Surrogate-model predictions

Crystal & Symmetry & System & Method & Result \\
\hline
wurtzite ZnO & P63mc & Mn at an interstitial site directly beside the Sn-on-Zn substitution & ML-predicted HSE06 & binding energy of the complex formed via Sn_Zn(+2) + Mn_i(0) → Sn_Zn–Mn_i(+2) 0.16 eV \\
SiGe, ordered as zinc blende (the real alloy is random) & - & first-neighbour pair formed by the Al-on-Ge substitution and the S-on-Si substitution & ML-estimated HSE06 & E_B (neutral) 1.66 eV \\
β-Ga2O3 & - & nearest-neighbour configuration of Mo occupying one Ga site and P at a site normally held by O & ML-predicted HSE06 & charge-conserving binding energy for Mo_Ga(+2) + P_O(+1) → Mo_Ga–P_O(+3) -0.21 eV \\
zinc-blende InP & F-43m & complex of B replacing an In atom and Sn replacing an In atom & estimated HSE06 & binding energy with the Fermi level at the valence band's top -0.03 eV \\
crystalline InGaZnO4, with Ga and Zn ordered in rows & - & nearest-neighbor pair of interstitial Fe and substitutional Be on the Ga sublattice & ML-HSE06 & energy lowering upon pairing, Be_Ga(0) + Fe_i(+3) → Be_Ga–Fe_i(+3) 1.9 eV \\
hafnon, HfSiO4 & - & Ti_Hf-Fe_i pair & ML-HSE06 & binding energy (positive if they attract) (Ti_Hf(0) + Fe_i(+1) → Ti_Hf–Fe_i(+1)) 0.75 eV \\
α-Al2O3 & - & Hf substituting for Al next to substitutional Sr on the Al sublattice & ML-HSE06 & binding energy (positive if they attract) (Hf_Al(+1) + Sr_Al(-1) → Hf_Al–Sr_Al(0)) 0.78 eV \\
MgO & Fm-3m & Ga on Mg's site next to interstitial K & surrogate HSE06 & stabilization energy of the pair in Ga_Mg(-1) + K_i(+1) → Ga_Mg–K_i(0) 0.78 eV \\
fluorite CaF2 & - & nearest-neighbour configuration of the Mg_Ca substitutional defect and Be occupying one Ca site & ML-HSE06 & complex binding energy with E_F at mid-gap 0.26 eV \\
bixbyite In2O3 & Ia-3 & nearest-neighbour configuration of the H_i defect and the S-on-O substitution & estimated HSE06 & energy lowering upon pairing, S_O(0) + H_i(+1) → S_O–H_i(+1) 0.15 eV \\
silicon & - & complex of Ba on the Si sublattice and As occupying one Si site at nearest-neighbour separation & ML-predicted HSE06 & binding energy evaluated at the conduction band's bottom 1.45 eV \\
monoclinic ZrO2 & - & Re on Zr's site next to interstitial Ni & ML-predicted HSE06 & fixed-charge binding energy for Re_Zr(+1) + Ni_i(+1) → Re_Zr–Ni_i(+2) 0.17 eV \\
wurtzite GaN & P63mc & Be on Ga's site next to Cu on Ga's site & estimated HSE06 & binding energy of the pair in charge state -3 -0.84 eV \\
2H-AlN & - & Ca on Al's site next to Na on Al's site & ML-HSE06 & fixed-charge binding energy (q = -3) -0.98 eV \\
C & Fd-3m & S on C's site next to interstitial F & ML-estimated HSE06 & binding energy for S_C(0) + F_i(-1) → S_C–F_i(-1) 1.03 eV \\
α-quartz SiO2 & P3221 & extra, interstitial Fe atom beside Hf at a Si site & estimated HSE06 & complex binding energy, Hf_Si(0) + Fe_i(+2) → Hf_Si–Fe_i(+2) 0.35 eV \\